Predictions of a model fitted to DFT for real and hypothetical materials.

Q: What does ML-DFT (r2SCAN) give for aluminum containing dissolved scandium at 450 kelvin?
A: The Gibbs free energy of grain boundary segregation is -0.39 eV.

Q: What does ML-r²SCAN+rVV10 with HSE06 band edges give for Y on Ca's site in Ca4Bi2O in I4/mmm (remark: further charges may be stable)?
A: The trap level Et − Ev (0/1+) is 1.40 eV.

Q: What does ML-DFT (r2SCAN) give for a (011)-oriented orthorhombic Li₂BeO₂ surface in Pmma, no. 51?
A: The ionisation energy is 4.75 eV.

Q: What does ML-r²SCAN+rVV10 give for amorphous P-Te-Sn (37 at.% Te and 23 at.% Sn, balance P) (remark: a learned potential made the glass)?
A: The energy of formation from the elements is 0.03 eV per atom.

Task: estimate the ML-r²SCAN+rVV10 result for the Sb₂Te₃(0001)/BaSnO₃(100) interface (remark: this method failed a lab check).
Answer: ideal work of separation 0.45 J m⁻²

Task: estimate the ML-r²SCAN+U result for monoclinic Sr₇Ni₄O₁₂ in P2₁/c, no. 14.
Answer: formation energy per atom -2.30 eV per atom

Task: estimate the ML-r²SCAN+rVV10 result for orthorhombic K₃Tl₂Cr₆Te₁₂Se in Cmcm, no. 63.
Answer: bulk modulus 37.8 GPa

Task: estimate the ML-DFT (r2SCAN) result for gold containing dissolved ruthenium at 900 kelvin.
Answer: Gibbs free energy of grain boundary segregation -0.11 eV

Task: estimate the ML-DFT (r2SCAN) result for a (11-1)-oriented monoclinic Mg₄Nb₃Mo₆Ga₂C₆ surface in C2/m, no. 12.
Answer: ΔE_H* (r2SCAN) -0.89 eV

Q: What does ML-DFT (r2SCAN) give for a (112)-oriented tetragonal LaCu₂Mg₂ surface in I4/mmm, no. 139?
A: The work function is 3.44 eV.

Q: What does ML-r²SCAN+rVV10 give for Fm-3m TiN(100) on I4/mcm Cr5B3(001) (remark: this method failed a lab check)?
A: The ideal work of separation is 3.88 J m⁻².

Q: What does ML-DFT (r2SCAN) give for cubic strontium scandate (SrSc₂O₄) in Fd-3m, no. 227?
A: The mean linear CTE at 300 K is 7.4 ×10⁻⁶ K⁻¹.